The numbers that follow are not calculations or measurements: all are machine-learned estimates of what the specified method would give. Some random noise has been added.

We report the ML-HSE E_bind for neutral pair from neutral constituents (positive if bound) for the F-C pair (F(O)–C(i)) in rutile TiO2 (P42/mnm, no. 136) as about 0.75 eV.
For the pairing energy for neutral defects (isolated defects minus complex) of a defect pair of a Cr interstitial defect and a Hf interstitial defect in zincblende InP (F-43m), ML-HSE yields 0.92 eV.
When the zirconium-tellurium pair (Zr_Ti–Te_O) in anatase titanium dioxide is treated with ML-HSE, the binding energy (positive if they attract) (between neutral defects) is about 0.5 eV.
The association energy (energy cost of separating the pair) for neutral pair from neutral constituents for P on S's site next to Ta on Zn's site in zinc-blende ZnS (F-43m), according to ML-HSE, is about 3.84 eV.
Property: association energy (neutral pair from neutral constituents, isolated defects minus complex); system: La on Zn's site next to interstitial Na in zinc-blende ZnS (F-43m); ML-HSE value: 0.57 eV.
This section concerns a defect pair of Na in an interstitial position and a P vacancy defect in zinc-blende gallium phosphide, whose binding energy E$_{b}$ for neutral defects (positive means attraction) in ML-HSE is about 1.9 eV.
Density functional theory with ML-HSE puts the association energy for neutral defects (positive if bound) for the complex formed by Ca at the Be position and Pd at an interstitial site in bromellite (BeO) at about 0.6 eV.
For the bismuth–cadmium complex (Bi_N–Cd_Ga) in gallium nitride (GaN), the complex binding energy for neutral defects (positive if bound) at the ML-HSE level of theory is 1.1 eV.
Using ML-HSE, we find that the pair binding energy (neutral charge states, negative if unbound) for Cl at a site normally held by S adjacent to a single As atom replacing Mo in monolayer MoS2 is 2.3 eV.
What does ML-HSE give for the binding energy (positive if they attract) (between neutral defects) of Te on S's site next to interstitial H in 2H-WS2 (P63/mmc)? about 0.4 eV.
The E_bind for neutral pair from neutral constituents (positive = bound) for a Cr–Li defect pair (Crᵢ–Liᵢ) in wurtzite gallium nitride, according to ML-HSE, is 1.0 eV.
For the binding energy (positive if they attract) (between neutral defects) for a nearest-neighbor V_O–F_O pair in cubic O3Y2 (Ia-3, cubic), the ML-HSE value is about -0.1 eV.
The binding energy (positive if they attract) (between neutral defects) for a complex of boron on the germanium site and nitrogen on the oxygen site (B_Ge–N_O) in tetragonal GeO₂, according to ML-HSE, is 1.25 eV.
Checked the ML-HSE neutral binding energy (referenced to the two isolated neutral defects, positive if pairing is favoured) for a single O atom replacing Se and Ba occupying one W site on neighbouring sites in monolayer WSe2 and got about 1.5 eV.
The entry for the (C_As–Hf_Ga) defect complex in CuAu-I ordered InGaAs2 (P-4m2, tetragonal, chemically ordered alloy) records the ML-HSE E_bind (neutral defects, positive = bound) as 1.4 eV.
